A fitted model's guesses.

With ML-r2SCAN, we obtain for IrNi2Zn (space group Fm-3m) a bare plasma frequency ω_pl of 5.0 eV.

With ML-r2SCAN+rVV10, we obtain for a (010)-oriented surface of strontium antimonide (Sr₃Sb₄) (space group Fdd2) (from the bulk band edges) a VBM depth below vacuum of 3.8 eV.

With ML-r2SCAN+U, we obtain for SrCaCu(PO₄)₂ (space group P1̄) a hole effective mass m_h* of 14 m_e.

With ML-r2SCAN+rVV10, we obtain for a neutral vacancy on the arsenic sublattice in Ge₂AsS₂ (space group C2/m) (arsenic chemical potential at its upper limit) an E_f of 1.2 eV.

With ML-HSE06 on a learned potential's paths, we obtain for yttrium diffusion via vacancies in yttrium tantalum oxide (YTaO₄) (space group P2/c) (ion charge: 3, path: the easiest) an E_m of 2.5 eV.

Calculations on BaO-terminated cubic perovskite-structured barium titanate (001) with an iron(110) overlayer with ML-r2SCAN+rVV10 with HSE06 band edges yield a Φ_Bn of 0.2 eV.

Calculations on LaPaV₂Cu₆Te₈S₄ (space group P4̄m2) with ML-r2SCAN+rVV10 yield a hole effective mass m_h* of 0.7 m_e.

With ML-HSE06, we obtain for K₂ZrGa₂Si₃O₁₃ (space group P2₁) an ion-clamped dielectric constant of 2.5.